Approximate values from a learned model for possibly hypothetical materials (not calculations):

| crystal | space group | case | functional | result |
|---|---|---|---|---|
| Ir2Hf2Y | No. 139 | (001) facet | ML-r²SCAN | r²SCAN ΔE_ads(F) -2.87 eV |
| Zn6PdZr2 | No. 164 | (10-11) facet | an ML model of the study of adsorption in HSE06 (starting from r²SCAN's structures) | E_ads(O) from HSE06 -1.54 eV |
| Si13B2 | No. 2 | (-112) facet | ML-r²SCAN | r²SCAN ΔE_ads(F) -1.77 eV |
| AgNi4Nb | No. 216 | (100) facet | ML-RPBE | E_ads(C) from RPBE 2.14 eV |
| Rb3SiSe4 | No. 121 | (001) facet | ML-r²SCAN | adsorption energy of NH3 calculated with the r²SCAN functional -0.65 eV |
| HfTiO4 | P21/c | (021) surface | an ML model of the study of adsorption in HSE06+D4 (starting from r²SCAN's structures) | E_ads(F) from HSE06+D4 1.18 eV |
| MgTi7Cu9Ge8 | P6/mmm | (0001) surface | an ML model of the study of adsorption in HSE06+D4 (starting from r²SCAN's structures) | E_ads(N) from HSE06+D4 -0.74 eV |
| PtMgSm | No. 189 | (21-31) facet | ML-r²SCAN | adsorption energy of CO calculated with the r²SCAN functional -1.66 eV |
| Zr5Ga3Si | P63/mcm | (10-10) surface | ML-RPBE | RPBE Ead(OH) -1.77 eV |
| CaCrP | P4/nmm | (001) surface | ML-RPBE | E_ads(N) from RPBE -0.38 eV |
| La5Pt2Sb | I4/mcm | (411) surface | an ML model of the study of adsorption in HSE06+D4 (starting from r²SCAN+rVV10's structures) | E_ads(H) from HSE06+D4 -1.04 eV |
| Cu2GeAs | No. 31 | (010) facet | an ML model of the study of adsorption in HSE06+D4 (starting from r²SCAN's structures) | E_ads of OH (HSE06+D4) 0.22 eV |